# Approximate values from a learned model for possibly hypothetical materials

Te0.81W0.12Ga0.07 glass | ML-r²SCAN+rVV10 (remark: a learned potential made the glass) | mass density ρ_m 5.93 g cm⁻³
crystalline Fe3NbN4–a-HfSiO4 interface | ML-r2SCAN (remark: a learned potential made the glass) | W_sep (unrelaxed) 1.13 J/m²
CaCr6Ge6 [Amm2], (001)-oriented surface | ML-r2SCAN | surface formation energy 1.20 J/m²
GaAlO3 [C2/m], C_O | ML-HSE06 (remark: further charges may be stable) | trap level E_t − E_v (0/-1) 3.68 eV
Ir6Pt2B8IBr2 [P-1], (100)-oriented surface | ML-RPBE | RPBE adsorption energy of H -0.15 eV
monolayer ZrS3 on TiTe2 | ML-r²SCAN+rVV10 | W_ad (unrelaxed) 0.28 J/m²
InP0.5625Sb0.4375–AlAs heterointerface, pseudomorphic on AlSb(001) | ML-HSE06 + spin-orbit coupling (remark: this method failed a lab check) | conduction band offset ΔE_c (positive if lower in InP0.5625Sb0.4375) 0.30 eV
TmZn5 [P63/mmc] | ML-r2SCAN | elastic shear modulus 56 GPa